Within ML-r2SCAN+rVV10, hexagonal WN (0001) grown on hexagonal ZrTe (11-20), fit 3 is found to have a smallest cross-interface atomic separation of 2.63 Å.

Within ML-r2SCAN+rVV10, cubic TaN (100) grown on cubic Sc2O3 (100) is found to have a smallest cross-interface atomic separation of 1.95 Å.